ML estimates

ML-DFT (r2SCAN) predicts that Sr2AgMg7 in P4mm has a ρ0 × λ of 13.8 ×10⁻¹⁶ Ω m².

ML-DFT (r2SCAN) gives LaPdAl4 in No. 63 a ρ0 × λ of 19.5 ×10⁻¹⁶ Ω m².

ML-DFT (r2SCAN) gives Ti3Cu2Au2 in No. 38 a ρ0 × λ of 23.8 ×10⁻¹⁶ Ω m².

ML-DFT (r2SCAN) gives Co5Pt4Ga in No. 65 a ρ0 × λ of 11.9 ×10⁻¹⁶ Ω m².

ML-DFT (r2SCAN) gives Y12Sc4Si3SnAs8S4 in No. 160 a ρ0 × λ of 44.7 ×10⁻¹⁶ Ω m².

ML-DFT (r2SCAN) gives Cr15Fe15Au2N3 in Fd-3m a ρ0 × λ of 29.8 ×10⁻¹⁶ Ω m².

ML-DFT (r2SCAN) gives Y9Fe2Ir6Rh4Au3 in No. 5 a ρ0 × λ of 32.1 ×10⁻¹⁶ Ω m².

ML-DFT (r2SCAN) gives ScZn2Cu2NiAg2 in No. 139 a ρ0 × λ of 11.3 ×10⁻¹⁶ Ω m².